Machine-learning estimates, not calculations

crystal	functional	remark	work of separation [J/m²]
Pmmn Cu3Al(001) on C2/m NbTe2(20-1)	ML-predicted r2SCAN+rVV10	-	1.02
Pm-3m SrTl(110) on I-4 ZnGa2Te4(100)	ML-predicted r2SCAN+rVV10	this method failed a lab check: work of separation	1.14
P42/nmc Nb4O5(201) on P63/mmc Zr(0001)	ML-predicted r2SCAN+rVV10	-	3.38
TiN(001)/N-terminated Ta₂N(112̄1)	ML-predicted r2SCAN+rVV10	this method has passed no lab check, and failed one on pairs that react	1.68
film of P6₃/mmc WB₂(0001) on R3̄m Bi(0001)	ML-predicted r2SCAN+rVV10	-	1.56
P21/m NbSe3(001) on P6222 TaGe2(10-10)	ML-predicted r2SCAN+rVV10	-	1.62
Pm-3m NdCd(100) on Fm-3m LiH(100)	ML-predicted r2SCAN+rVV10	this method failed a lab check: work of separation	0.91
Cd(0001)/NaCl(110)	ML-predicted r2SCAN+rVV10	this method failed a lab check: a work of adhesion's change between two substrates	0.34
film of R3c BiAlO₃(112̄0) on R3̄c LaAlO₃(101̄4)	ML-predicted r2SCAN+rVV10	-	3.67
film of P4/mmm CoPt(100) on P6₃/mcm Hf₅Al₃N(101̄0)	ML-predicted r2SCAN+rVV10	-	4.72
film of I4/mmm In(110) on Pm3̄n Mo₃Ge(100)	ML-predicted r2SCAN+rVV10	-	2.73
Pm-3m VRh3(100) on Fm-3m LaSe(100)	ML-predicted r2SCAN+rVV10	-	2.64
film of P6₃/mmc Zn(0001) on Pm3̄m VRh₃(100)	ML-predicted r2SCAN+rVV10	-	3.7
film of Pnma BeAl₂O₄(010) on I4/mmm Ca₄As₂O(001)	ML-predicted r2SCAN+rVV10	-	1.55
film of Fd3̄m MgCu₂(111) on P4₂/mnm CoGa₃(111)	ML-predicted r2SCAN+rVV10	-	2.54
film of Fm3̄m Be₂C(111) on I4̄2m Cu₂ZnGeSe₄(103)	ML-predicted r2SCAN+rVV10	-	0.62
film of Cmcm ScSi(010) on P3̄m1 SrMg₂N₂(0001)	ML-predicted r2SCAN+rVV10	this method failed a lab check: work of separation	1.26
film of P6/mmm LaCu₂(0001) on Pnna GeAsSe(001)	ML-predicted r2SCAN+rVV10	this method failed a lab check: work of separation	1.93
Na(110)/Ta-terminated ε-TaN-type TaN(0001)	ML-predicted r2SCAN+rVV10	this method has passed no lab check, and failed one on pairs that react	2.1
C2/m Pt3Si(110) on C2/c Pd5B2(201)	ML-predicted r2SCAN+rVV10	-	3.21
Pm-3m TiRu(110) on Fm-3m TiC(100)	ML-predicted r2SCAN+rVV10	-	3.58
Ir(111)/Si-terminated W₅Si₃(110)	ML-predicted r2SCAN+rVV10	this method has passed no lab check, and failed one on pairs that react	4.28
film of P6̄m2 ZrTe(101̄0) on P4₂/mnm RuO₂(100)	ML-predicted r2SCAN+rVV10	-	0.44
Li(110)/NaF(001)	ML-predicted r2SCAN+rVV10	this method failed a lab check: a work of adhesion's change between two substrates	0.5